Machine-learning estimates, not calculations

PtS(100) covered by V$_3$Sn(111) was studied in ML-predicted r2SCAN+rVV10 (remark: this method failed a lab check: work of separation), where its work of separation (WoS) equals 3.85 J/m². Within ML-predicted r2SCAN+rVV10, In(101)/B-terminated ScB$_2$(0001) (remark: this method has passed no lab check, and failed one on pairs that react) is found to have an interfacial cleavage energy of 2.41 J/m². Ir(111) covered by RhTe(10$\bar{1}$1) was studied in ML-predicted r2SCAN+rVV10, where its work of separation (WoS) equals 2.27 J/m². Within ML-predicted r2SCAN+rVV10, Er$_2$O$_2$Se(0001) covered by Hf$_2$Te(100) (remark: this method failed a lab check: work of separation) is found to have a work of separation (WoS) of 1.5 J/m². Within ML-predicted r2SCAN+rVV10, Rb$_2$PtC$_2$(10$\bar{1}$0) covered by HfSi(210) (remark: this method failed a lab check: work of separation) is found to have a work of separation (WoS) of 0.43 J/m². PtAl(100) covered by MgCu$_2$(100) was studied in ML-predicted r2SCAN+rVV10, where its work of separation (WoS) equals 3.13 J/m². Within ML-predicted r2SCAN+rVV10, TaB$_2$(0001) covered by TiSi$_2$(001) [Fddd] is found to have a work of separation (WoS) of 4.78 J/m². Within ML-predicted r2SCAN+rVV10, Ru(0001)/MgSiN$_2$(100) (remark: this method failed its lab check) is found to have an interfacial cleavage energy of 2.58 J/m². Within ML-predicted r2SCAN+rVV10, Lu(0001) covered by Ti$_2$C(111) is found to have a work of separation (WoS) of 3.85 J/m². Pm-3m LaMg(110) on P21/c SrNb2O6(010) was studied in ML-predicted r2SCAN+rVV10 (remark: this method failed a lab check: work of separation), where its work of separation (WoS) equals 1.94 J/m². R-3m LiRhO2(10-14) on Cmcm BaPdS2(110) was studied in ML-predicted r2SCAN+rVV10, where its work of separation (WoS) equals 1.15 J/m². BaCu$_2$Se$_2$(101) covered by As$_2$Te$_3$(001) was studied in ML-predicted r2SCAN+rVV10, where its work of separation (WoS) equals 0.63 J/m². Within ML-predicted r2SCAN+rVV10, P63/mmc Tb(10-11) on Pnma TiSi(001) is found to have a work of separation (WoS) of 3.07 J/m². Mg$_2$Ge(110) covered by NaO(10$\bar{1}$0) was studied in ML-predicted r2SCAN+rVV10, where its work of separation (WoS) equals 1.42 J/m². MgAs$_4$(101) covered by LaRh$_2$(100) was studied in ML-predicted r2SCAN+rVV10 (remark: this method failed a lab check: work of separation), where its work of separation (WoS) equals 2.48 J/m². hexagonal La(0001) covered by TiSi(110) was studied in ML-predicted r2SCAN+rVV10, where its work of separation (WoS) equals 2.44 J/m². Within ML-predicted r2SCAN+rVV10, MgSc$_2$S$_4$(110) covered by Th$_3$P$_4$(110) is found to have a work of separation (WoS) of 1.36 J/m². P63/mmc Ti2AlC(0001) on Pnma BaCl2(001) was studied in ML-predicted r2SCAN+rVV10 (remark: this method failed a lab check: work of separation), where its work of separation (WoS) equals 0.96 J/m². TlInTe$_2$(100) covered by Ag(100) was studied in ML-predicted r2SCAN+rVV10 (remark: this method failed a lab check: work of separation), where its work of separation (WoS) equals 0.74 J/m². ScRh$_3$(100) covered by HoMg(110) was studied in ML-predicted r2SCAN+rVV10, where its work of separation (WoS) equals 4.21 J/m². MgAl$_2$O$_4$(110) covered by LaMg(110) was studied in ML-predicted r2SCAN+rVV10 (remark: this method failed a lab check: work of separation), where its work of separation (WoS) equals 1.66 J/m². tetragonal PbTiO$_3$(100) covered by Zr$_5$Ge$_3$(10$\bar{1}$0) was studied in ML-predicted r2SCAN+rVV10 (remark: this method failed a lab check: work of separation), where its work of separation (WoS) equals 2.82 J/m². Within ML-predicted r2SCAN+rVV10, TiTe$_2$(0001) covered by LaPt$_2$(111) is found to have a work of separation (WoS) of 1.52 J/m². Fm-3m InTe(100) on P4/nmm LaOF(100) was studied in ML-predicted r2SCAN+rVV10 (remark: this method failed a lab check: work of separation), where its work of separation (WoS) equals 0.54 J/m². Within ML-predicted r2SCAN+rVV10, Bi$_2$Ru$_2$O$_7$(100) covered by K(100) is found to have a work of separation (WoS) of 2.06 J/m². InI(010) covered by PrHg(111) was studied in ML-predicted r2SCAN+rVV10 (remark: this method failed a lab check: work of separation), where its work of separation (WoS) equals 1.48 J/m². Within ML-predicted r2SCAN+rVV10, Co(0001) on Nb-ended Nb2AlC(0001) (211 MAX structure) (remark: this method has passed no lab check, and failed one on pairs that react) is found to have an interfacial cleavage energy of 5.21 J/m². Fd-3m LaMg2(111) on F-43m AlSb(110) was studied in ML-predicted r2SCAN+rVV10 (remark: this method failed a lab check: work of separation), where its work of separation (WoS) equals 1.76 J/m². Au(110) covered by Zr$_2$Si(211) was studied in ML-predicted r2SCAN+rVV10, where its work of separation (WoS) equals 3.33 J/m². Fm-3m Cs2PbCl6(111) on R-3 BiI3(0001) was studied in ML-predicted r2SCAN+rVV10, where its work of separation (WoS) equals 0.17 J/m². TiAl$_3$(112) covered by Li(110) was studied in ML-predicted r2SCAN+rVV10, where its work of separation (WoS) equals 1.64 J/m². Within ML-predicted r2SCAN+rVV10, I4/mcm Zr2Si(101) on P63/mmc Mg(0001) is found to have a work of separation (WoS) of 1.91 J/m².